# Properties predicted by machine learning for possibly hypothetical materials (not calculations)

formula & theory & remark & Young's modulus [GPa] \\
\hline
amorphous Zn69In16Ga10Sn5 oxide & ML-r2SCAN+rVV10 & a learned potential made the glass & 99 \\
amorphous Ga50Ge38Zn12 oxide & ML-r2SCAN+rVV10 & a learned potential made the glass & 89 \\
B₀.₅₄Mg₀.₂₆Hf₀.₂O₁.₄₇ glass & ML-r2SCAN+rVV10 & a learned potential made the glass & 89 \\
amorphous Ge oxynitride with 28% N & ML-r2SCAN+rVV10 & a learned potential made the glass & 74 \\
HfTiOx glass (Hf:Ti = 97:3) & ML-r2SCAN+rVV10 & a learned potential made the glass & 151 \\
Si₀.₅₆Na₀.₃₁Zr₀.₁₃O₁.₅₃ glass & ML-r2SCAN+rVV10 & a learned potential made the glass & 59 \\
P₀.₅₆Fe₀.₃₁Mg₀.₁₃ glass & ML-DFT-r2SCAN & a learned potential made the glass; the modulus is about 15% above a fully relaxed glass's & 121 \\
Ge₀.₆₉Ta₀.₁₆Al₀.₁₁Y₀.₀₄O₂ glass & ML-r2SCAN+rVV10 & a learned potential made the glass & 61 \\
amorphous Zr62Si25Sr13 oxide & ML-r2SCAN+rVV10 & a learned potential made the glass & 102 \\
Si₀.₇₂La₀.₂₂Ca₀.₀₆O₁.₈₃ glass & ML-r2SCAN+rVV10 & a learned potential made the glass & 68 \\
amorphous Fe80Co11Zr9 & ML-DFT-r2SCAN & a learned potential made the glass; the modulus is about 15% above a fully relaxed glass's & 138 \\
boron hafnium silicon aluminum oxynitride glass (B₀.₆₅Hf₀.₂₃Si₀.₀₇Al₀.₀₅O₀.₉₃₁N₀.₄₇₉) & ML-r2SCAN+rVV10 & a learned potential made the glass & 92 \\
Sb₀.₄Nb₀.₃₃Ge₀.₂₇ glass & ML-r2SCAN+rVV10 & a learned potential made the glass & 73 \\
Si₀.₄₄Hf₀.₃₂Ge₀.₂₄Ox glass & ML-r2SCAN+rVV10 & a learned potential made the glass & 73 \\
Si₀.₄₄C₀.₃₉Ta₀.₁₇ glass (mass density 2.196 g cm⁻³) & ML-r2SCAN+rVV10 & a learned potential made the glass & 153 \\
non-crystalline Cu₀.₄₉P₀.₃₁Mo₀.₂ & ML-DFT-r2SCAN & a learned potential made the glass; the modulus is about 15% above a fully relaxed glass's & 114 \\
aluminum sodium tin oxynitride glass (Al₀.₅₉Na₀.₃₅Sn₀.₀₆O₀.₉₀₃N₀.₁₈₅) & ML-r2SCAN+rVV10 & a learned potential made the glass & 103 \\
Al₀.₄₅Ta₀.₄₂Ti₀.₁₃O₁.₉₈ glass & ML-r2SCAN+rVV10 & a learned potential made the glass & 115 \\
tellurium tin oxynitride glass (Te₀.₅₅Sn₀.₄₅O₀.₈N₀.₈) & ML-r2SCAN+rVV10 & a learned potential made the glass & 60 \\
Si₀.₄₂N₀.₃₂C₀.₁₃Co₀.₁₃ glass (mass density 1.769 g cm⁻³) & ML-r2SCAN+rVV10 & a learned potential made the glass & 103 \\
Sr₀.₅₉Zr₀.₄₁O₁.₄₁ glass & ML-r2SCAN+rVV10 & a learned potential made the glass & 74 \\
silicon titanium oxynitride glass (Si₀.₉₇Ti₀.₀₃O₀.₈N₀.₈) & ML-r2SCAN+rVV10 & a learned potential made the glass & 162 \\
non-crystalline Co₀.₅₆Hf₀.₃₉Mo₀.₀₅ & ML-DFT-r2SCAN & a learned potential made the glass; the modulus is about 15% above a fully relaxed glass's & 121 \\
non-crystalline Mo₀.₄₈Fe₀.₂₈P₀.₂₄ & ML-DFT-r2SCAN & a learned potential made the glass; the modulus is about 15% above a fully relaxed glass's & 173 \\
Te₀.₄₇Sb₀.₂₉Si₀.₁₂Se₀.₁₂ glass & ML-r2SCAN+rVV10 & a learned potential made the glass & 18.1 \\
amorphous Zr0.49Al0.47Te0.04O1.765 & ML-r2SCAN+rVV10 & a learned potential made the glass & 140 \\
C₀.₅₃Zn₀.₃₇Mg₀.₁ glass (mass density 2.400 g cm⁻³) & ML-r2SCAN+rVV10 & a learned potential made the glass & 159 \\
Se₀.₄₈Ge₀.₄₅S₀.₀₇ glass & ML-r2SCAN+rVV10 & a learned potential made the glass & 26.8 \\
silicon hafnium oxynitride glass (Si₀.₈₃Hf₀.₁₇O₁.₄₀₅N₀.₃₉₆) & ML-r2SCAN+rVV10 & a learned potential made the glass & 102 \\
In₀.₄Sn₀.₂₅Al₀.₂₁Ta₀.₁₄O₁.₇₇ glass & ML-r2SCAN+rVV10 & a learned potential made the glass & 119 \\
In₀.₅₁Ge₀.₂₆Sn₀.₁₇Si₀.₀₆O₁.₇₅ glass & ML-r2SCAN+rVV10 & a learned potential made the glass & 99 \\
H-Si-O glass (40 at.% Si and 20 at.% O, balance H, mass density 2.243 g cm⁻³) & ML-r2SCAN+rVV10 & a learned potential made the glass & 79 \\